| Compound | Symmetry | Theory | Result |
|---|---|---|---|
| CoMoAs | F-43m | ML-r²SCAN | cell volume per atom 14.4 Å^3/atom |
| orthorhombic LaV2B6 | Immm, No. 71 | ML-r²SCAN | resistivity–mean free path product along the worst axis 20.1 ×10⁻¹⁶ Ω m² |